These calculated values have been blurred a little, so none is exact.

Evaluating the bulk-to-site segregation energy for Al for Si in the film (site 12, with 8 Ti and 1 Si as neighbours) at a contact of amorphous Ti0.62Si0.38 on Si, sample 1 with approximate r2SCAN (VASP, relaxed) gives about 0.2 eV.
For the segregation energy from bulk Ge of substitutional Al on the Ge site at the GaAs/Ge(001) interface (2D concentration of 0.78×10¹⁴ atoms per cm²), approximate r²SCAN yields -0.6 eV.
For the segregation free energy at grain boundaries (ΔF_seg) of the Nb impurity in Pt at T = 400 K, approximate r²SCAN yields -0.3 eV.
If approximate HSE is used for vacancy-assisted diffusion of substitutional C on O sites in rock-salt MgO (q=0, unpaired electrons: 2) (remark: If the spin changes on the way, to 0 unpaired electrons, the barrier in r2SCAN could be as low as 3.45 eV; If the spin changes on the way, to 0 unpaired electrons, the barrier in HSE06 could be as low as 3.22 eV), the resulting 3D migration barrier is 4.3 eV.
Approximate r2SCAN (Ansatz, on VASP's structure) predicts the n-SBH change for an amorphous Ti0.50Si0.50 contact on Si (sample 15) with As in place of the Si atom at site 8 in the film (adjacent to 7 Ti and 2 Si) to be -0.11 eV.
We consider interfacial N-site S in the Al0.25Ga0.75N/GaN(0001) heterostructure (2D concentration of 2.85×10¹⁴ atoms per cm²), for which the approximate r²SCAN segregation energy E_seg from the GaN interior is about 0.00 eV.
The approximate r2SCAN+rVV10 value of the separation work for tin(100) deposited on ruthenium dioxide (100) is about 1.44 J/m^2.
Note on Hf on Al's site next to Hf on Al's site in rhombohedral LaAlO3 (R-3c): E_b (Hf_Al^{•} + Hf_Al^{•} → (Hf_Al–Hf_Al)^{••}, > 0 is attractive) with approximate PBE0 is about -0.15 eV.
Approximate HSE predicts the E_b (neutral defects, > 0 is attractive) for Si on C's site next to interstitial C in C (Fd-3m) to be about 0.92 eV.
With exchange and correlation described by approximate r²SCAN, the E_b (Zn_Ga′ + V_N^{•} → (Zn_Ga–V_N)^{×}, > 0 is attractive) for Zn on Ga's site next to a vacancy of N in wurtzite GaN (P63mc) is about 0.95 eV.
The valence band offset E_v(first layer) − E_v(second layer) obtained with approximate HSE06 + spin-orbit coupling for the ZnCdTe (Zn fraction 0.5625)/Zn0.4375Cd0.5625Se0.1875Te0.8125 heterojunction, (001) orientation, at the in-plane lattice constant of Zn0.5625Cd0.4375Te is 0.2 eV.
This section concerns diffusion of interstitial Ti in monoclinic ZrO2 (q=+2) (remark: If the spin changes on the way, to 2 unpaired electrons, the barrier in HSE06 could be as low as 2.35 eV), whose E_m along [1 0 1] in approximate HSE is about 2.61 eV.
Within the approximate r²SCAN approximation, the E_b (Li_Zn′ + Zn_Ga^{×} → (Li_Zn–Zn_Ga)′, > 0 is attractive) for the (Zn_Ga–Li_Zn) defect complex in monoclinic InGaZnO4 (P2/m, No. 10, alloy in an ordered configuration) takes the value -0.06 eV.
Applied to the (V_O–Ga_Zr) defect complex in monoclinic ZrO2, approximate HSE gives the E_b (Ga_Zr^{×} + V_O^{••} → (Ga_Zr–V_O)^{••}, > 0 is attractive) as 1.3 eV.
